Estimates, from a fitted model

Columns: ML-estimated Debye temperature Θ_D [K]; ML-estimated formation enthalpy [eV per atom]; ML-estimated thermal conductivity [W m⁻¹ K⁻¹]; ML-estimated mean atomic volume [Å³/atom]
Ba2C3: 190 -0.16 2.56 24
MgP0.3Sb0.7Fe1.25: 310 -0.34 2.42 16.6
Ca2PtIn3: 240 -0.69 27.5 24
V6ScSi6: 680 -0.59 9.3 13.8
AlTb2Ti5: 310 -0.17 3.66 20
CuFe2Sr2As2O2: 270 -1.4 2.60 16.7
Mg2Zr: 350 -0.08 22.2 22
In0.96Hg0.04: 120 -0.03 47.7 26
NiTlGd: 200 -0.42 9.6 21
TaSMoPt: 250 -0.61 6.4 15.8
PdHg2: 170 -0.24 59 21
Ga4Eu3Si6: 320 -0.46 9.0 21
Cu8GeO6: 250 -0.8 1.97 12.5
Nd4CdNi7Mo2: 230 -0.25 6.2 17.4
AlBi2Nb5: 280 -0.20 8.9 19.2
SnTl4Se3: 130 -0.37 0.51 29
Fe0.58Co0.42As2: 470 -0.27 6.9 15.5
SnPS (P4/nmm): 260 -0.35 2.39 23
MgSePd2P2 (#216): 290 -0.65 2.98 17.6
TlCu4Eu: 220 -0.18 24.1 16.9
Pt2SnLa2: 210 -1.1 12.2 24
Eu0.0002Mn0.0198MoSe2: 250 -0.78 25.7 20
Ba2Hg3Sb3In3Se5: 160 -0.74 0.462 30
GdSiAg2: 240 -0.41 15.6 19.4
CuMn2: 400 0.01 33.9 13.4
NiGd4Sb: 200 -0.66 2.51 27
AgPrGe: 290 -0.68 1.90 22
Ge3CaO7: 450 -2.3 3.25 11.8
TaSe0.73S1.27: 220 -1.1 10.3 20
GdSiRh: 290 -1.0 8.4 18.3
SrZn12Pt4: 250 -0.44 35.2 16.3
TlSm2PrPdBe26: 600 -0.18 22.9 11.4